Machine-learning estimates, not calculations

compound & system & theory & result \\
\hline
4H-SiC & nearest-neighbour configuration of Pt occupying one C site and a single Ga atom replacing Si & ML-estimated HSE06 & energy lowering upon pairing, Ga_Si(-1) + Pt_C(+2) → Ga_Si–Pt_C(+1) 1.68 eV \\
HfO2 & B atom at an interstitial site carrying total charge +1, polar orthorhombic & ML-r2SCAN & energy barrier for diffusion (excluding formation) 1.2 eV \\
corundum (Al2O3) & C on Al's site next to interstitial F & ML-estimated HSE06 & association energy for C_Al(+1) + F_i(-1) → C_Al–F_i(0) 1.89 eV \\